Surrogate-model predictions for real and hypothetical materials (not first-principles results).

Formula, Space group, Theory, Result
calcium titanium trioxide, No. 194, ML-DFT-HSE06, predicted electronic band gap 3.2 eV
polar orthorhombic hafnia-type HfO₂ (210) with a TiAl (101) overlayer, -, ML-r2SCAN+rVV10 with HSE06 band edges, barrier height ΦBn 1.8 eV
Bi4GeSe3, I4/mmm, ML-r2SCAN+rVV10, predicted electronic band gap 0.0 eV
CeMgSbN, P4/nmm, ML-DFT-r2SCAN, bulk modulus K 60 GPa